The following values are all machine-learning estimates of the named functional's results, rather than calculations or measurements. Some random noise has been added.

The surrogate HSE06 result for the attachment energy (one extra neutral interstitial joining a neutral cluster, positive if bound) of the vacancy-centred Se4V cluster in Si with the Cr interstitial attached is about -0.15 eV.
In surrogate HSE06, the pair binding energy associated with the Se-on-Si substitution in the first coordination shell of interstitial Ni in silicon (remark: all defects neutral) is about 0.7 eV.
Density functional theory with surrogate HSE06 puts the neutral-pair binding energy for a pair of adjacent defects in germanium comprising a vacancy on the Ge sublattice and one Re atom in place of a host Ge atom at 1.73 eV.
If surrogate HSE06 is used for a single N4V defect in Si (Fd-3m) after capturing an interstitial Cu atom, the resulting capture energy (drop in energy on adding one neutral interstitial to the neutral cluster) is 0.5 eV.
We report the surrogate HSE06 binding energy for C substituting for Si paired with Mo on a host lattice site at nearest-neighbour distance in Si (remark: all defects neutral) as 0.91 eV.
For W occupying one Si site in the first coordination shell of Al at an interstitial site in SiGe, ordered as zinc blende (the real alloy is random), the defect binding energy (pair and separate parts all uncharged, positive means bound) expected from surrogate HSE06 is 3.8 eV.
For the AsInV cluster in silicon, the total binding energy (fully separated minus clustered, neutral charge states throughout) at the surrogate HSE06 level of theory is 3.87 eV.
